# A fitted model's guesses for known or invented materials (not calculations)

ML-HSE06 with spin–orbit coupling run on GaP/Ge0.21875Si0.78125 heterojunction, strained to Si (001) (remark: this method failed a lab check) finished: valence band offset (GaP relative to Si0.78125Ge0.21875) = -0.31 eV
ML-HSE06 with spin–orbit coupling run on Al0.0625Ga0.9375As0.4375P0.5625/Ga0.8125Al0.1875As heterojunction, strained to GaAs (001) (remark: this method failed a lab check) finished: valence band offset (Al0.0625Ga0.9375As0.4375P0.5625 relative to Al0.1875Ga0.8125As) = -0.09 eV
ML-HSE06 with spin–orbit coupling run on Ga0.6875In0.3125As/AlSb0.375As0.625 heterojunction, strained to GaAs0.625Sb0.375 (110) (remark: this method failed a lab check) finished: valence band offset (In0.3125Ga0.6875As relative to AlAs0.625Sb0.375) = 0.09 eV
ML-HSE06 with spin–orbit coupling run on MgS/InP0.875As0.125 heterojunction, strained to GaAs0.8125P0.1875 (001) (remark: this method failed a lab check) finished: valence band offset (MgS relative to InAs0.125P0.875) = -2.31 eV